Estimates for ideal, clean interfaces

Within estimated r2SCAN+rVV10, CsCl-type TiRe(111) on a tetragonal NbAs(103) substrate is found to have a W_sep of 3.6 J m⁻².

Within estimated r2SCAN+rVV10, cubic LaNi2(111) on a chalcopyrite-type CuPN2(100) substrate (remark: this method failed a lab check: work of separation) is found to have a W_sep of 4.04 J m⁻².

Pm-3m TbMg(100) on I-42d CuAlSe2(110) was studied in estimated r2SCAN+rVV10 (remark: this method failed a lab check: work of separation), where its W_sep equals 2.24 J m⁻².

Within estimated r2SCAN+rVV10, B2 NdCd(100) on a cubic ErSb(100) substrate is found to have a W_sep of 1.73 J m⁻².

cubic HoTl(100) on an orthorhombic FeP2(010) substrate was studied in estimated r2SCAN+rVV10 (remark: this method failed a lab check: work of separation), where its W_sep equals 3.13 J m⁻².

Within estimated r2SCAN+rVV10, L12 TmIn3(100) on an α-CaF2(111) substrate (remark: this method failed a lab check: work of separation) is found to have a W_sep of 0.66 J m⁻².

Within estimated r2SCAN+rVV10, bct In(101) on a hexagonal SrAg5(10-10) substrate is found to have a W_sep of 1.46 J m⁻².

Ba(110) on Si3N4(10−10) (α-silicon nitride structure) was studied in estimated r2SCAN+rVV10 (remark: this method failed its lab check), where its W_sep equals 2.5 J m⁻².

Within estimated r2SCAN+rVV10, tetragonal Mo2N(100) on a B1 HoS(100) substrate is found to have a W_sep of 1.96 J m⁻².

H-phase Ti2AlN(0001) on a hexagonal MgB2(10-11) substrate was studied in estimated r2SCAN+rVV10, where its W_sep equals 4 J m⁻².

Within estimated r2SCAN+rVV10, Cmcm ScSi(111) on Im-3m Na(100) is found to have a W_sep of 0.85 J m⁻².

Within estimated r2SCAN+rVV10, the Ti-terminated 211 MAX-type Ti2SnC(0001)/Ni(111) interface (remark: this method has passed no lab check, and failed one on pairs that react) is found to have a W_sep of 5.29 J m⁻².

wurtzite-derived Mg2PN3(100) on a high-temperature BaGeO3(001) substrate was studied in estimated r2SCAN+rVV10, where its W_sep equals 1.16 J m⁻².

rhombohedral CdCN2(01-12) on a tetragonal BaO2(001) substrate was studied in estimated r2SCAN+rVV10, where its W_sep equals 0.5 J m⁻².

Pnma ZrPtGe(001) on P-3m1 Nd2O2Se(0001) was studied in estimated r2SCAN+rVV10 (remark: this method failed a lab check: work of separation), where its W_sep equals 1.73 J m⁻².

Within estimated r2SCAN+rVV10, tetragonal Mo5Ge3(101) on a tetragonal NbPd3(112) substrate is found to have a W_sep of 3.85 J m⁻².

orthorhombic Pd2B(010) on a β-TeO3(10-11) substrate was studied in estimated r2SCAN+rVV10 (remark: this method failed a lab check: work of separation), where its W_sep equals 3.78 J m⁻².

cubic LaRh2(110) on a monoclinic ZrSe3(001) substrate was studied in estimated r2SCAN+rVV10 (remark: this method failed a lab check: work of separation), where its W_sep equals 1.93 J m⁻².

the Si3N4(0001) (α-silicon nitride type)/CoAl(110) interface was studied in estimated r2SCAN+rVV10 (remark: this method failed its lab check), where its W_sep equals 2.35 J m⁻².

Within estimated r2SCAN+rVV10, Pm-3m RuAl(111) on P21/c NdCuS2(001) (remark: this method failed a lab check: work of separation) is found to have a W_sep of 2.49 J m⁻².

monoclinic NiWO4(120) on a hexagonal Al5C3N(0001) substrate was studied in estimated r2SCAN+rVV10, where its W_sep equals 1.29 J m⁻².

Pm-3m HfIr3(111) on Fd-3m MgCu2(111) was studied in estimated r2SCAN+rVV10, where its W_sep equals 4.11 J m⁻².

Within estimated r2SCAN+rVV10, orthorhombic Nb5B6(010) on an orthorhombic Ba2ZnAs2(010) substrate (remark: this method failed a lab check: work of separation) is found to have a W_sep of 2.01 J m⁻².

Within estimated r2SCAN+rVV10, Cmcm LaRh(010) on I4/mcm W2B(101) is found to have a W_sep of 2.82 J m⁻².